Surrogate-model predictions

tungsten carbide (10-10) covered by LaRh (010) / estimated r2SCAN+rVV10 / work of separation 3.3 J m⁻²
GaO2H (100) covered by Ca4Sb2O (001) / estimated r2SCAN+rVV10 / work of separation 0.9 J m⁻²
I4/mcm V5Si3(101) on Im-3m Nb(110) / estimated r2SCAN+rVV10 / work of separation 4.4 J m⁻²
beryllium (10-10) covered by LaMg (110) / estimated r2SCAN+rVV10 / work of separation 2.5 J m⁻²
SmSF (001) covered by ZrPtGe (100) / estimated r2SCAN+rVV10 (remark: this method failed a lab check: work of separation) / work of separation 2.4 J m⁻²
silver subfluoride (01-11) covered by YGa2 (10-11) / estimated r2SCAN+rVV10 / work of separation 2.1 J m⁻²
Pm-3m YAg(100) on Pm-3m BaSnO3(100) / estimated r2SCAN+rVV10 (remark: this method failed a lab check: work of separation) / work of separation 3.8 J m⁻²
ZrRh3 (111) covered by Ta2GaC (0001) / estimated r2SCAN+rVV10 / work of separation 5.4 J m⁻²